Estimates from a network trained on simulations for known or invented materials (not simulated directly).

Y3IrTa2Al3 (space group P-62m) was studied in ML-r2SCAN, where its bulk modulus of elasticity equals 106 GPa.
YFeOs (space group Pnma) was studied in ML-r2SCAN, where its bulk modulus of elasticity equals 139 GPa.
Within ML-r2SCAN, Li3CuBeS3 (space group Cm) is found to have a bulk modulus of elasticity of 61 GPa.
SrPtPd (space group P-62m) was studied in ML-r2SCAN, where its bulk modulus of elasticity equals 99 GPa.
Ba3MgCu4P8O28 (space group Cc) was studied in ML-r²SCAN+U, where its bulk modulus of elasticity equals 71 GPa.
ZnPdAu4 (space group P63/mmc) was studied in ML-r2SCAN, where its bulk modulus of elasticity equals 150 GPa.
EuIn (space group C2/c) was studied in ML-r2SCAN, where its bulk modulus of elasticity equals 36 GPa.
CuZr2Rh2 (space group P4/mbm) was studied in ML-r2SCAN, where its bulk modulus of elasticity equals 161 GPa.
Ge9RuO20 (space group P1) was studied in ML-r²SCAN+U, where its bulk modulus of elasticity equals 173 GPa.
Nb3Mn2Co (space group P4/mmm) was studied in ML-r2SCAN, where its bulk modulus of elasticity equals 219 GPa.
PrAsSe (space group P4/nmm) was studied in ML-r2SCAN, where its bulk modulus of elasticity equals 75 GPa.
Within ML-r2SCAN, Mn3Co2Pd15Pt12Au7 (space group Cmm2) is found to have a bulk modulus of elasticity of 199 GPa.
CaAl2Sb2O7 (space group R32) was studied in ML-r2SCAN, where its bulk modulus of elasticity equals 65 GPa.
TmCuS2 (space group Pnma) was studied in ML-r2SCAN, where its bulk modulus of elasticity equals 80 GPa.
Within ML-r2SCAN, Rh3Ag (space group Pmmn) is found to have a bulk modulus of elasticity of 212 GPa.
N2Cu5 (space group I4/mmm) was studied in ML-r2SCAN, where its bulk modulus of elasticity equals 133 GPa.